Estimates from a network trained on simulations for possibly hypothetical materials

ML-r2SCAN+rVV10 with HSE06 band edges run on TmBiSe3 (P2_1/m, #11), selenium interstitial (Se_i), growth conditions most conducive to defect formation (remark: further charges may be stable) finished: defect formation enthalpy with the Fermi energy at midgap = 1.23 eV
ML-r2SCAN+rVV10 run on B21H15F2PO (P2_1, #4) finished: mh* = 11.5 m0
ML-r2SCAN and r2SCAN+rVV10 run on ordered RbTe0.5Se1.5 (P2_1/c, #14) finished: static dielectric constant κ = 6.6
ML-r2SCAN, quasi-harmonic to first order run on CaNi12B6 (R-3m, #166) finished: r²SCAN orientation-averaged coefficient of linear thermal expansion at 300 K = 9.3 ppm/°C
ML-r2SCAN+rVV10 run on Sr2Te2S5 (P-1), Sr and Te on each other's sites, charge: 0 finished: site-exchange energy for two neighboring atoms = 1.18 eV
ML-r2SCAN+rVV10 run on RbAgS (I-42d, #122) finished: mh* = 1.63 m0
ML-r2SCAN run on Sr2Ni2GeP (P2_1, #4) finished: shear modulus G = 34.9 GPa
ML-r2SCAN run on a-Ta2O5–TiO2–La2O3 (33.6 mol% Ta2O5, 47.3 mol% TiO2, 19.1 mol% La2O3) (remark: a learned potential made the glass) finished: zero-frequency dielectric constant = 22.9
ML-r2SCAN+rVV10 run on TiNpTe2 (11-20) (P6_3/mmc, #194) finished: vacuum work function = 3.73 eV
ML-r2SCAN run on CuAlO(VO4) (P2_1/c, #14), at T = 300 K finished: kL (no isotope scattering) = 5.7 W m⁻¹ K⁻¹
ML-r2SCAN+rVV10 run on Sb(0001) on Mo2N(101) (anti-anatase structure) (remark: this method failed a lab check) finished: reversible work per unit area to separate the interface into two free surfaces = 1.45 J m-2
ML-r2SCAN+rVV10 run on ZnIn2SiAs4 (I-42m), (111) surface finished: surface energy γ = 0.88 J m-2
ML-r2SCAN+rVV10 run on Sr3OTe2 (C2/c), (011) surface, from the bulk band edges finished: ionization potential = 4.59 eV
ML-r2SCAN+rVV10 run on AlGaN2(010) [Pmc2_1] [wurtzite (10-10)] on top of GeO2(10-10) [P3_121] (remark: this method failed a lab check) finished: work per unit area to separate the interface into two free surfaces = 2.84 J m-2
ML-r2SCAN with HSE06 band edges run on film of HfMo2 on GaN(0001) (remark: this method failed a lab check) finished: n-SBH = 0.84 eV
ML-r2SCAN run on Y3Cu4Sn2Ge2 (Immm, #71) finished: E_f = -0.62 eV per atom